monoclinic Mo$_{2}$FeGe$_{2}$ in P2/m was studied in ML-r²SCAN, where its cohesive energy (E$_{coh}$) equals 4.76 eV atom⁻¹.
Within ML-r²SCAN, tetragonal Y$_{5}$Ag$_{4}$Zn in P4/mmm is found to have a visible light transmittance of a 10 nm film of 47.4 %.
Within ML-r²SCAN, orthorhombic LaGa$_{6}$Pt$_{5}$ in Immm is found to have an Im ε$_{inter}$ at ħω = 5 eV of 8.02.
monoclinic Cu$_{3}$Au$_{2}$ in P2$_{1}$/c was studied in ML-r²SCAN, where its magnetization M equals 0.000 Bohr magnetons per atom.
orthorhombic K$_{3}$Hg$_{11}$ in Immm was studied in ML-r²SCAN, where its density of states at the Fermi level with spin-orbit coupling equals 0.352 per eV per atom.
Within ML-r²SCAN, tetragonal Ba$_{2}$Pd$_{2}$Sn in P4/mbm is found to have an imaginary permittivity ε″ at 633 nm of 13.3.
Within ML-r²SCAN, tetragonal Rh$_{2}$TaY in P4/mmm is found to have a negative of the ratio of the real to the imaginary part of the permittivity at 633 nm of 0.04.
tetragonal Os(NH$_{3}$)$_{4}$(NO)F$_{3}$ in I4mm was studied in ML-r²SCAN+rVV10, where its m$_{n}$* parallel to the (001) plane equals 9.3 m₀.
Within ML-r²SCAN, orthorhombic Ag$_{2}$GaMn in Pmm2 is found to have a bulk modulus (K) of 90 GPa.
hexagonal In$_{4}$Se$_{3}$S in P6$_{3}$mc was studied in ML-r²SCAN, where its largest longitudinal piezoelectric stress constant equals 0.00 C/m².
tetragonal Cs$_{2}$GeO$_{3}$ in I-42d was studied in ML-r²SCAN+rVV10, where its density equals 5.01 g cm⁻³.
tetragonal Sr$_{2}$CuAu$_{4}$Ga$_{3}$ in P-4m2 was studied in ML-r²SCAN, where its hyperbolic bandwidth equals 0.000 eV.